Neural-network predictions

Na2W2O7 [P-1], Na vacancy | ML-r²SCAN with HSE06 band edges (remark: further charges may be stable) | acceptor ionization energy (0/-1) 1.25 eV
La<sub>2</sub>Sn<sub>2</sub>O<sub>7</sub>(100)/WSe<sub>2</sub>(0001) heterointerface | ML-r²SCAN+rVV10 with HSE06 band edges | valence band offset ΔE<sub>v</sub> (positive if lower in WSe<sub>2</sub>) -0.89 eV